Approximate values: calculated results with some random noise added.

System: Fe migration by the interstitial mechanism in InGaAs2 (P-4m2, ordered zinc-blende, charge +1, unpaired electrons: 3) (remark: The search reached its limit of time before it had tried every likely hop, so a lower path is likelier than usual); functional: approximate HSE; 2D migration barrier in the (0 0 1) plane: 0.56 eV.
Entry for Pt interstitial migration in rhombohedral LiTaO$_{3}$ (net charge 0): approximate HSE migration energy along [2 1 1] = about 1.2 eV.
Entry for Cr migration by the interstitial mechanism in La2O3 (P-3m1, hexagonal, charge +3, unpaired electrons: 3) (remark: The lowest form's or the saddle's largest moves, in the smaller cell and then in HSE06, add up to over 0.8 Å, so HSE06's value is less sure): approximate r²SCAN 2D migration barrier in the (0 0 1) plane = 1.65 eV.
If you need the energy barrier for three-dimensional migration for Be migration by the interstitial mechanism in Sc2O3 (Ia-3, bixbyite, charge +2), approximate r²SCAN gives 1.56 eV.
For a system consisting of vacancy-mediated vanadium diffusion on the Co sublattice in fluorite-type CoSi$_{2}$ (remark: The search reached its limit of time before it had tried every likely hop, so a lower path is likelier than usual), the approximate r²SCAN energy barrier for three-dimensional migration is 2.45 eV.
In the case of Cu migration by the interstitial mechanism in C (Fd-3m, diamond-cubic, charge 0, unpaired electrons: 1), the energy barrier for three-dimensional migration from approximate r²SCAN is 0.29 eV.
In the case of H interstitial migration in bcc Ta, the energy barrier for three-dimensional migration from approximate r²SCAN is about 0.06 eV.
Density functional theory with approximate r²SCAN puts the 2D migration barrier in the (0 0 1) plane for Au migration by the vacancy mechanism in TaN (P-6m2, WC-type, on Ta's site, paired with a vacancy of Ta) at 3.5 eV.
Modelling B migration by the interstitial mechanism in HfO2 (Pca21, polar orthorhombic, charge +3) with approximate r²SCAN, one finds that the migration energy along [0 0 1] is about 0.32 eV.
Within the approximate r²SCAN approximation, the migration energy along [0 1 0] for As interstitial migration in ordered crystalline InGaZnO$_{4}$ (triply positive) takes the value about 1.14 eV.
[approximate r²SCAN] The energy barrier for three-dimensional migration for V$_{Zn}$-mediated Na$_{Zn}$ diffusion in zinc-blende ZnSe (triply negative) (remark: The guest and the vacancy have formal charges of one sign, so they may repel, and be kept together only by the definition; In r2SCAN a form with the empty site further from the guest, or the host further rearranged, lies up to 0.2 eV below the lowest compact form; The r2SCAN search in 128 sites also met a path whose top is at only about 1.0 eV) is about 1.1 eV.
This section concerns Zn interstitial migration in α-quartz GeO$_{2}$ (doubly positive), whose migration energy along [0 0 1] in approximate HSE is about 0.24 eV.
Approximate HSE | Cu interstitial migration in diamond-cubic C (net charge 0, unpaired electrons: 1) | energy barrier for three-dimensional migration | about 0.14 eV
The approximate HSE migration energy along [0 0 1] for V$_{Ga}$-mediated Be$_{Ga}$ diffusion in β-Ga$_{2}$O$_{3}$ (net charge -4) (remark: The guest and the vacancy have formal charges of one sign, so they may repel, and be kept together only by the definition) is about 1.99 eV.
Evaluating the migration energy along [0 0 1] for Zr interstitial migration in rutile SnO$_{2}$ (net charge +4) with approximate r²SCAN gives about 1.47 eV.
